Estimated by a model fitted to DFT

ML-predicted HSE06 predicts that an extra, interstitial Co atom beside W substituting for Hf in polar orthorhombic HfO2 (remark: shallow levels aren't counted) has a -1/-2 thermodynamic level below the CBM of 1.16 eV.

ML-HSE06 predicts that Co at a C site beside Bi in place of one Si atom in 4H-SiC has a binding energy (positive if they attract) (between neutral defects) of 2.02 eV.